Estimated by a model fitted to DFT

silicon, interstitial C atoms in charge state -2; surrogate r2SCAN; energy barrier for diffusion (excluding formation): 0.66 eV
GaN, As_int with charge +1, wurtzite; ML-r2SCAN; migration energy: 1.06 eV
monoclinic HfO2, 1NN complex of substitutional Ti on the Hf site with the Ta-on-Hf substitution; ML-estimated HSE06 (remark: shallow levels aren't counted); -1/-2 thermodynamic level below the CBM: 0.41 eV
α-Al2O3, Cl atom at an interstitial site next to an extra, interstitial O atom; ML-predicted HSE06; binding energy with pair and constituents neutral: 0.83 eV